Crystal, Functional, Remark, Mass density [g cm⁻³]
amorphous Si64Zn36 oxide, ML-r2SCAN+rVV10, a learned potential made the glass, 3.07
amorphous Cu88Si12 oxide, ML-r2SCAN+rVV10, a learned potential made the glass, 5.16
non-crystalline Si0.67B0.22Al0.11O1.835, ML-r2SCAN+rVV10, a learned potential made the glass, 2.16
"non-crystalline boron aluminum oxynitride (Al/(B+Al) = 0.44, N/(N+O) = 0.18)", ML-r2SCAN+rVV10, a learned potential made the glass, 2.49